Machine-learning estimates, not calculations

monoclinic HfO2, Nb on Hf's site next to interstitial Li; ML-estimated HSE06; pair binding energy (Nb_Hf(-1) + Li_i(-1) → Nb_Hf–Li_i(-2)) 0.12 eV